## Sr2Nb2O7 (Cmc21), Nb and Sr on each other's sites, charge: 0
ML-r2SCAN meta-GGA results
energy cost of swapping two nearby atoms: 3.75 eV

## W₃Mo/ZrO₂ interface
ML-r2SCAN meta-GGA results
remark: a learned potential made the glass; this method failed a lab check
effective work function: 4.02 eV

## α-V₃S(110) on a tetragonal BaCu₂O₂(100) substrate
ML-r2SCAN+rVV10 with HSE06 band edges results
remark: this method failed a lab check
n-SBH: 0.54 eV

## MgPbIrO6 (P-31c), (0001) surface, from the bulk band edges
ML-r2SCAN meta-GGA results
VBM depth below vacuum: 7.08 eV

## junction between Ga₀.₁₂₅Al₀.₈₇₅As and Ga₀.₃₁₂₅Al₀.₆₈₇₅P, strained to GaSb (001)
ML-HSE06 with spin–orbit coupling results
remark: this method failed a lab check
E_c(Al₀.₆₈₇₅Ga₀.₃₁₂₅P) - E_c(Al₀.₈₇₅Ga₀.₁₂₅As): -0.26 eV

## trigonal Zn₈SiTe₅Se₆ (P-3m1)
ML-r2SCAN+rVV10 results
remark: without LO-TO splitting
highest optical phonon frequency at Γ: 334 cm-1

## orthorhombic MgSiN₂ (Pna2₁), N_Si center
ML-HSE06 hybrid DFT results
remark: further charges may be stable
(+/0) CTL above the VBM: 1.93 eV

## LaBiO4 (P21), La on O's site, in the growth that favours it most
ML-r2SCAN with HSE06 band edges results
remark: further charges may be stable
defect formation energy E^f for a mid-gap Fermi level: 3.70 eV